Machine-learning estimates, not calculations

Formula & Case & Method & Charge-neutral pair binding energy [eV] \\
\hline
β-Ga2O3 & first-neighbour pair formed by one Li atom in an interstitial position and a single Li interstitial & ML-estimated HSE06 & -0.19 \\